Estimates from a network trained on simulations for materials that may not exist.

monoclinic Ga₇BN₈ (space group Cm, No. 8), Si incorporated on the N sublattice (Si_{N}) | ML-HSE06 (remark: further charges may be stable) | transition level ε(-/0) measured from the VBM: 2.22 eV
orthorhombic Ca₂Nb₂O₇ (space group Cmcm, No. 63) | ML-r2SCAN | effective hole mass: 2.78 mₑ
amorphous Ga0.9Be0.1O1.05N0.26 on 4H-SiC | ML-r2SCAN with hybrid band edges (remark: a learned potential made the glass; this method failed a lab check) | conduction band offset E_c(Ga₀.₉Be₀.₁O₁.₀₅N₀.₂₆) − E_c(4H-SiC): -1.05 eV
orthorhombic Ba₂CaWN₄ (space group Fddd, No. 70) | ML-HSE06 | estimated energy band gap: 2.76 eV
monoclinic La₂GaCo₂ (20-1) surface (space group C2/c, No. 15) | ML-RPBE | E_ads(H) from RPBE: -0.61 eV
silicon(001)–Lu₅Si₃ interface, with segregated Al | ML-r2SCAN | interfacial energy σ: 0.84 J/m²
amorphous Ga0.5Si0.5O0.39N0.91 on Si | ML-r2SCAN with hybrid band edges (remark: a learned potential made the glass; this method failed a lab check) | conduction band offset E_c(Ga₀.₅Si₀.₅O₀.₃₉N₀.₉₁) − E_c(Si): 0.67 eV
InAs₁₋ₓPₓ (x = 0.3125)/InₓAl₁₋ₓSb (x = 0.375), pseudomorphic on AlAs₀.₁₂₅P₀.₈₇₅(110) | ML-HSE06+SOC (remark: this method failed a lab check) | valence band offset E_v(InAs₀.₆₈₇₅P₀.₃₁₂₅) − E_v(In₀.₃₇₅Al₀.₆₂₅Sb): -0.80 eV
rhombohedral Ni₅SiAs (space group R3m, No. 160) | ML-r2SCAN | bulk modulus K: 201 GPa
orthorhombic GdSrO₃ (space group Pnma, No. 62), Gd and Sr on each other's sites, charge: 0 | ML-r2SCAN+U | E_f (close antisite pair): 0.69 eV
amorphous Si39Ti29Al26B6 oxide | ML-r2SCAN+rVV10 (remark: a learned potential made the glass) | Young's modulus E: 81 GPa
a-Si₂₅Y₁₁.₄Al₁.₅O₄₇.₈N₁₄.₃ | ML-r2SCAN (remark: a learned potential made the glass) | E_form: -2.71 eV per atom